Machine-learning estimates, not calculations

rhombohedral PtCoO₂(011̄2)/orthorhombic Ag₂GeS₃(110); ML-predicted r2SCAN+rVV10 (remark: this method failed a lab check: work of separation); ideal work of separation: 1.23 J/m²
tetragonal Hf₂Ge(101)/hexagonal Be(101̄0); ML-predicted r2SCAN+rVV10; ideal work of separation: 2.87 J/m²
cubic SrZrO₃(100)/tetragonal ZnAl₂Te₄(100); ML-predicted r2SCAN+rVV10; ideal work of separation: 0.39 J/m²
Cmcm ZrSi2(010) on Fd-3m LaNi2(100); ML-predicted r2SCAN+rVV10; ideal work of separation: 4.01 J/m²
Na(110)/MgO(110) (rock salt structure); ML-predicted r2SCAN+rVV10 (remark: this method failed a lab check: a work of adhesion's change between two substrates); ideal work of separation: 1.08 J/m²
tetragonal Gd₂BiO₂(101)/rhombohedral MoB₂(011̄2); ML-predicted r2SCAN+rVV10; ideal work of separation: 2.33 J/m²
cubic Al(111)/hexagonal WSe₂(0001); ML-predicted r2SCAN+rVV10 (remark: this method failed a lab check: work of separation); ideal work of separation: 0.37 J/m²
TiO₂(100) (P4₂/mnm)/tetragonal AgAlTe₂(110); ML-predicted r2SCAN+rVV10; ideal work of separation: 0.7 J/m²
cubic Cu₃VSe₄(110)/monoclinic Bi₂In₄S₉(001); ML-predicted r2SCAN+rVV10; ideal work of separation: 0.77 J/m²
hexagonal Co(0001)/hexagonal WC(101̄1); ML-predicted r2SCAN+rVV10; ideal work of separation: 4.57 J/m²
tetragonal CuInS₂(101)/orthorhombic KCuO₂(010); ML-predicted r2SCAN+rVV10; ideal work of separation: 0.24 J/m²
P63mc BeO(11-20) on R-3m AgScO2(01-12); ML-predicted r2SCAN+rVV10; ideal work of separation: 1.71 J/m²
hexagonal Mn₅Ge₃(101̄0)/cubic CuS₂(110); ML-predicted r2SCAN+rVV10; ideal work of separation: 2.2 J/m²
F-43m ZnS(100) on I41/a BaMoO4(001); ML-predicted r2SCAN+rVV10; ideal work of separation: 0.78 J/m²
I4/mcm TiSb2(110) on P63mc MoN(11-20); ML-predicted r2SCAN+rVV10; ideal work of separation: 2.87 J/m²
cubic Mg₂GeO₄(111)/orthorhombic Ag₂SO₄(001); ML-predicted r2SCAN+rVV10; ideal work of separation: 1.81 J/m²